Estimated by a model fitted to DFT

{"formula": "Zr2Ni(101) deposited on CdCN2(01-12)", "xc": "ML-estimated r2SCAN+rVV10", "remark": "this method failed a lab check: work of separation", "ideal work of separation (W_sep) [J/m²]": 2.15}
{"formula": "α-W(110) deposited on NiS(11-20)", "xc": "ML-estimated r2SCAN+rVV10", "ideal work of separation (W_sep) [J/m²]": 3.57}
{"formula": "Cu3Au(111) on C-ended WC(0001) (tungsten carbide structure)", "xc": "ML-estimated r2SCAN+rVV10", "remark": "this method has passed no lab check, and failed one on pairs that react", "separation work [J/m²]": 3.79}
{"formula": "Ga(100) deposited on Pt3Ge2(101)", "xc": "ML-estimated r2SCAN+rVV10", "ideal work of separation (W_sep) [J/m²]": 2.02}
{"formula": "BaNbO3(110) deposited on Si3Ge(110) [diamond structure (100)]", "xc": "ML-estimated r2SCAN+rVV10", "remark": "this method failed a lab check: work of separation", "ideal work of separation (W_sep) [J/m²]": 1.28}
{"formula": "ZrNi3(0001) deposited on RuO2(101)", "xc": "ML-estimated r2SCAN+rVV10", "ideal work of separation (W_sep) [J/m²]": 3.62}
{"formula": "PrCd(111) deposited on TaTe2(20-1)", "xc": "ML-estimated r2SCAN+rVV10", "ideal work of separation (W_sep) [J/m²]": 1.39}
{"formula": "ZrB12(100) deposited on NaI(100)", "xc": "ML-estimated r2SCAN+rVV10", "remark": "this method failed a lab check: work of separation", "ideal work of separation (W_sep) [J/m²]": 0.43}
{"formula": "CrB(010) deposited on Cu2CdSnTe4(001)", "xc": "ML-estimated r2SCAN+rVV10", "remark": "this method failed a lab check: work of separation", "ideal work of separation (W_sep) [J/m²]": 2.33}
{"formula": "TiSi(110) deposited on YNiSb(110)", "xc": "ML-estimated r2SCAN+rVV10", "remark": "this method failed a lab check: work of separation", "ideal work of separation (W_sep) [J/m²]": 2.13}
{"formula": "R-3m Pt3Te4(0001) on R-3m Y2C(0001)", "xc": "ML-estimated r2SCAN+rVV10", "ideal work of separation (W_sep) [J/m²]": 2.16}
{"formula": "HoMg(100) deposited on PtGe(001)", "xc": "ML-estimated r2SCAN+rVV10", "ideal work of separation (W_sep) [J/m²]": 3.38}